Approximate values from a learned model for real and hypothetical materials:

## Hf3TiTe8 (R-3m), (01-12) surface
ML-r²SCAN results
adsorption energy of H by r2SCAN: 0.21 eV

## (10-14) MgTaC₂ surface (R-3m)
ML-RPBE results
adsorption energy of H by RPBE: -1.13 eV

## PdAu2 (C2/m), (20-1) surface
an ML model of the study of adsorption in HSE06 (starting from r²SCAN's structures) results
adsorption energy of H by HSE06: -0.26 eV

## Ta2Cr2C3 (C2/m), (10-1) surface
ML-RPBE results
adsorption energy of H by RPBE: -0.44 eV

## Pd6ZnO8 (Fm-3m), (111) surface
ML-r²SCAN results
adsorption energy of H2O by r2SCAN: -1.00 eV

## (10-1) LaNb₃O₉ surface (P2₁/m)
ML-RPBE results
adsorption energy of H by RPBE: 0.91 eV

## (10-11) MgMo₆Se₈ surface (R-3)
ML-RPBE results
adsorption energy of CO by RPBE: -1.07 eV

## (001) LaMg₁₁Pt surface (C2/m)
ML-RPBE results
adsorption energy of H by RPBE: -0.37 eV

## (10-14) RuNi₄ surface (R-3m)
ML-RPBE results
adsorption energy of H by RPBE: -0.52 eV

## Zr3TaN2 (Cmcm), (001) surface
ML-RPBE results
adsorption energy of N by RPBE: -2.25 eV

## RuIrO4 (Cmmm), (010) surface
ML-r²SCAN results
adsorption energy of O by r2SCAN: 1.48 eV

## (100) RhPt₆Zn surface (P4/mmm)
ML-r²SCAN results
adsorption energy of O by r2SCAN: 0.85 eV

## (10-11) MnRh₄Ge₂ surface (R-3m)
ML-r²SCAN results
adsorption energy of H by r2SCAN: -0.49 eV

## (0001) CaTa₂V₂O₁₁ surface (R-3m)
ML-RPBE results
adsorption energy of H by RPBE: 0.37 eV

## (011) U₂Rh₃Si₅ surface (Ibam)
ML-BEEF-vdW, on RPBE's structures results
adsorption energy of H by BEEF-vdW: -0.27 eV

## Zr3Ti3Au2 (Pmm2), (011) surface
ML-r²SCAN results
adsorption energy of O by r2SCAN: -3.62 eV